Estimates, from a fitted model

# ML-estimated bandgap [eV]; ML-estimated formation enthalpy [eV/atom]; ML-estimated Youngs modulus [GPa]
RbBi0.9Te0.1S2: 1.2, -0.80, 40
K0.98Rb0.02BaB5O9: 4.1, -2.78, 58
Sr0.94Ba0.06CoGe2O6: 3.1, -2.17, 120
Lu₀.₄₂Dy₀.₅₈VO₄: 3.6, -3.16, 140
SrS(AsO₄)₂: 5.0, -1.91, 62
Sr2Tm0.97Lu0.03TaO6: 4.6, -3.52, 200
Ge₀.₉Sn₀.₁Bi₄Te₇: 0.20, -0.20, 48
CsInS4Sn: 2.8, -0.90, 25
CsLi₁.₁₆Cu₀.₈₄NiS₄: 0.9, -0.80, 38
Li₀.₉Zn₀.₁Ge₁.₇Ga₀.₃N₃: 3.7, -0.53, 210
Zn₀.₈₅Mn₀.₁₅BiO₂Br: 2.6, -1.41, 57
Rb₂Ga₃Se₆Ag: 1.9, -0.93, 35
CsGa₃GeS₇: 3.4, -0.99, 48
Ba₃S₃NO₈: 4.9, -2.25, 57
MgCr2O3.2S0.8: 2.4, -2.35, 170
KBe2AuO3F2: 3.0, -2.23, 70